formula & symmetry & functional & adsorption energy ΔE_O calculated with HSE06+D4 [eV] \\
\hline
CuVN$_{2}$(110) & I$\bar{4}$2d & an ML model of the study of adsorption in HSE06+D4 (starting from r2SCAN+rVV10's structures) & 0.59 \\